# Properties predicted by machine learning (not calculations)

| crystal | method | estimated band gap Eg of the first layer [eV] |
|---|---|---|
| GaAs0.6875Sb0.3125/AlAs0.5625Sb0.4375 on GaSb(001) | ML-HSE06+SOC | 0.24 |
| Si0.09375Ge0.90625/Hg0.3125Zn0.6875S on GaAs0.8125P0.1875(001) | ML-HSE06+SOC | 0.8 |
| Al0.75Ga0.25As0.75Sb0.25/AlxGa1−xP (x = 0.75) interface, (001) orientation, at the in-plane lattice constant of AlP0.5625Sb0.4375 | ML-HSE06+SOC | 1.6 |
| Si0.15625Ge0.71875Sn0.125/GaAs1−xPx (x = 0.4375) interface, (110) orientation, at the in-plane lattice constant of GaAs | ML-HSE06+SOC | 0.49 |
| Si1−xGex (x = 0.3125)/Si0.40625Ge0.53125Sn0.0625 interface, (001) orientation, at the in-plane lattice constant of Si | ML-HSE06+SOC | 0.9 |
| In0.5Ga0.5As0.875Sb0.125/GaP1−xSbx (x = 0.6875) interface, (001) orientation, at the in-plane lattice constant of AlAs0.9375P0.0625 | ML-HSE06+SOC | 0.54 |
| AlP0.1875Sb0.8125/Al0.1875Ga0.8125Sb on GaSb(001) | ML-HSE06+SOC | 1.3 |
| Al0.4375Ga0.5625N/In0.1875Al0.125Ga0.6875N on Al0.3125Ga0.6875N(0001) | ML-HSE06+SOC | 4.1 |
| AlxGa1−xN (x = 0.1875)/InxGa1−xN (x = 0.375) interface, (10−10) orientation, at the in-plane lattice constant of Al0.0625Ga0.9375N | ML-HSE06+SOC | 3.6 |
| InxAl1−xP (x = 0.875)/In0.3125Ga0.6875As0.0625P0.9375 interface, (110) orientation, at the in-plane lattice constant of CdTe | ML-HSE06+SOC | 0.28 |
| InxGa1−xP (x = 0.4375)/AlxGa1−xAs (x = 0.5625) interface, (001) orientation, at the in-plane lattice constant of InP | ML-HSE06+SOC | 1.3 |
| Al0.9375Ga0.0625As0.75P0.25/GaAs1−xPx (x = 0.25) interface, (001) orientation, at the in-plane lattice constant of Al0.375Ga0.625P | ML-HSE06+SOC | 1.7 |
| GaAs1−xSbx (x = 0.75)/GaAs1−xSbx (x = 0.625) interface, (001) orientation, at the in-plane lattice constant of InAs | ML-HSE06+SOC | 0.38 |
| In0.3125Al0.6875As0.75P0.25/In0.125Al0.5625Ga0.3125P interface, (110) orientation, at the in-plane lattice constant of GaAs | ML-HSE06+SOC | 1.7 |
| InxGa1−xAs (x = 0.6875)/ZnTe interface, (110) orientation, at the in-plane lattice constant of Ge | ML-HSE06+SOC | 0.53 |
| InxGa1−xAs (x = 0.375)/Al0.875Ga0.125As0.75P0.25 interface, (001) orientation, at the in-plane lattice constant of GaSb | ML-HSE06+SOC | 0.24 |